Estimates, from a fitted model

# ML-estimated direct gap [electron volts]; ML-estimated thermal conductivity [W/(m K)]; ML-estimated elastic modulus E [gigapascals]; ML-estimated band gap E_g [electron volts]; ML-estimated bulk modulus K [GPa]
NbSi4P4, 0.99 8.8 175 0.94 110
Eu2H3Br, 2.04 2.99 59 2.00 33
Sn0.96Ge1.04Sb2Se5, 0.61 0.54 49.6 0.87 40
AgPO, 1.83 1.41 64 1.99 62
Sr2Al2O5, 5.53 3.03 156 5.99 130
Sb2S2.94Te0.06, 1.62 1.02 37.7 1.62 27
zinc cadmium oxide Zn0.7Cd0.3O, 2.43 12.3 95 2.67 130
iron cadmium fluoride Fe2CdF8, 4.39 3.05 66 3.68 42
aluminum indium phosphide Al0.26In0.74P, 2.24 12.0 94 2.01 75
Ag2SiHgSe4, 1.50 0.328 39.1 1.55 47